Machine-learning estimates for possibly hypothetical materials (not simulated directly).

Within ML-r2SCAN+rVV10 with HSE06 band edges, R-3m GeSb2Te4(0001) on Pnma CaH2(001) is found to have a VBO (GeSb2Te4 relative to CaH2) of 0.89 eV.